A fitted model's guesses (not calculations):

| crystal | functional | remark | electron barrier [eV] |
|---|---|---|---|
| Ni3C (01-12) [R-3c]/Rb2Se (110) [Fm-3m] contact | ML-r2SCAN+rVV10 with HSE06 band edges | this method failed a lab check | 0.48 |
| TaSb2 (001) [C2/m]/BaO (100) [Fm-3m] contact | ML-r2SCAN+rVV10 with HSE06 band edges | this method failed a lab check | 0.10 |
| TiSi2 (111) [Fddd]/BeSe (110) [F-43m] contact | ML-r2SCAN+rVV10 with HSE06 band edges | this method failed a lab check | 1.56 |
| Rh2P (110) [Fm-3m]/GeSe (100) [Pnma] contact | ML-r2SCAN+rVV10 with HSE06 band edges | this method failed a lab check | 0.62 |
| Mn3Ga (001) [I4/mmm]/Ge (100) [Fd-3m] contact | ML-r2SCAN+rVV10 with HSE06 band edges | this method failed a lab check | 0.63 |
| P42/mnm TaO2(100) on P21/c TaON(100), fit 2 | ML-r2SCAN+rVV10 with HSE06 band edges | this method failed a lab check | 0.36 |
| HfN (100) [Fm-3m]/HfO2 (101) [P42/nmc] contact, coincidence cell 2 | ML-r2SCAN+rVV10 with HSE06 band edges | this method failed a lab check | 1.30 |
| Nb2GaC (0001) [P63/mmc]/SiC (110) [F-43m] contact | ML-r2SCAN+rVV10 with HSE06 band edges | this method failed a lab check | 0.47 |